# ML estimates for possibly hypothetical materials

orthorhombic ScMg$_{2}$Zn (Pmma) was studied in ML-r²SCAN, where its predicted band gap equals 0.0 eV. triclinic Rb$_{4}$(O$_{2}$)$_{3}$ (P1) was studied in ML-r²SCAN, where its predicted band gap equals 0.4 eV. monoclinic K$_{4}$SiH$_{6}$ (P2$_{1}$/m) was studied in ML-optB88-vdW, where its predicted band gap equals 1.8 eV. hexagonal InAgSbTe$_{2}$ (P6$_{3}$mc) was studied in ML-r²SCAN+rVV10, where its predicted band gap equals 0.0 eV.